* ZnAg2O2 (space group Pbcn, no. 60), N on the O site (N_O), at the allowed chemical potentials that minimize its formation energy: ML-r²SCAN with HSE06 band edges (remark: further charges may be stable) E_f(q = -1, E_F = E_VBM) 5.0 eV
* Cu2CdSnSe3S (space group Cm), Ni on Sn's site, in the growth that favours it most: ML-r²SCAN with HSE06 band edges (remark: further charges may be stable) E_f(q = -1, E_F = E_VBM) 1.8 eV
* MoTe2 (space group P-6m2, no. 187), Cl on the Te site (Cl_Te), at the allowed chemical potentials that minimize its formation energy: ML-r²SCAN+rVV10 with HSE06 band edges (remark: further charges may be stable) E_f(q = -1, E_F = E_VBM) 2.7 eV
* AcSF (space group P63/mmc), Ac vacancy, in the growth that favours it most: ML-r²SCAN with HSE06 band edges (remark: further charges may be stable) E_f(q = -1, E_F = E_VBM) 6.0 eV